According to ML-r2SCAN meta-GGA, PrCoIn5 (P4/mmm) has an rms band velocity at the Fermi level of 6.9 ×10⁵ m/s. According to ML-r2SCAN meta-GGA, SrHfRuPd (F-43m) has an rms band velocity at the Fermi level of 5.0 ×10⁵ m/s. According to ML-r2SCAN meta-GGA, cubic ScPdZnIn (F-43m, cubic) has an rms band velocity at the Fermi level of 6.4 ×10⁵ m/s. At the ML-r2SCAN meta-GGA level, hexagonal ZrAuZn (P63/mmc, hexagonal) shows an rms band velocity at the Fermi level of 6.0 ×10⁵ m/s. According to ML-r2SCAN meta-GGA, tetragonal HfV2Ni9 (P4/mmm, tetragonal) has an rms band velocity at the Fermi level of 1.8 ×10⁵ m/s. At the ML-r2SCAN meta-GGA level, YSc5ZnGa5Pt2 (Cm) shows an rms band velocity at the Fermi level of 3.3 ×10⁵ m/s. According to ML-r2SCAN meta-GGA, tetragonal SrInPd4Rh (P-4m2, tetragonal) has an rms band velocity at the Fermi level of 3.4 ×10⁵ m/s. At the ML-r2SCAN meta-GGA level, tetragonal La2Zn2Al (P4/mbm, tetragonal) shows an rms band velocity at the Fermi level of 3.6 ×10⁵ m/s. According to ML-r2SCAN meta-GGA, orthorhombic La2RhFe7Ge (Amm2, orthorhombic) has an rms band velocity at the Fermi level of 2.4 ×10⁵ m/s. At the ML-r2SCAN meta-GGA level, Co5Zn (P-62m) shows an rms band velocity at the Fermi level of 4.8 ×10⁵ m/s. According to ML-r2SCAN meta-GGA, TbNi2Al3 (P6/mmm) has an rms band velocity at the Fermi level of 5.3 ×10⁵ m/s. At the ML-r2SCAN meta-GGA level, rhombohedral La2Zn3Si (R-3m, rhombohedral) shows an rms band velocity at the Fermi level of 4.6 ×10⁵ m/s. At the ML-r2SCAN meta-GGA level, orthorhombic Sr6SnGe2 (Immm, orthorhombic) shows an rms band velocity at the Fermi level of 2.9 ×10⁵ m/s. According to ML-r2SCAN meta-GGA, rhombohedral Ba3Pd4Al7 (R3, rhombohedral) has an rms band velocity at the Fermi level of 3.4 ×10⁵ m/s. At the ML-r2SCAN meta-GGA level, monoclinic Hf2In10CoRh (C2, monoclinic) shows an rms band velocity at the Fermi level of 4.8 ×10⁵ m/s. According to ML-r2SCAN meta-GGA, Al3Zn5Fe3 (Cmmm) has an rms band velocity at the Fermi level of 4.0 ×10⁵ m/s. At the ML-r2SCAN meta-GGA level, orthorhombic V2Mg5In (Imm2, orthorhombic) shows an rms band velocity at the Fermi level of 3.3 ×10⁵ m/s. At the ML-r2SCAN meta-GGA level, cubic VZrFeCo (F-43m, cubic) shows an rms band velocity at the Fermi level of 3.9 ×10⁵ m/s. According to ML-r2SCAN meta-GGA, Ni3SnTe5 (P2/m) has an rms band velocity at the Fermi level of 4.3 ×10⁵ m/s. According to ML-r2SCAN meta-GGA, monoclinic Cr2P3S (Pm, monoclinic) has an rms band velocity at the Fermi level of 3.0 ×10⁵ m/s. At the ML-r2SCAN meta-GGA level, orthorhombic Y2Pt9In (Cmmm, orthorhombic) shows an rms band velocity at the Fermi level of 4.2 ×10⁵ m/s. At the ML-r2SCAN+rVV10 level, Rb2Na6NiHg (P21/c) shows an rms band velocity at the Fermi level of 3.7 ×10⁵ m/s. At the ML-r2SCAN+rVV10 level, monoclinic La6GeBi2O3 (C2/m, monoclinic) shows an rms band velocity at the Fermi level of 4.0 ×10⁵ m/s. According to ML-r2SCAN+rVV10, orthorhombic Sr2ScPbS5 (Cmc21, orthorhombic) has an rms band velocity at the Fermi level of 3.9 ×10⁵ m/s.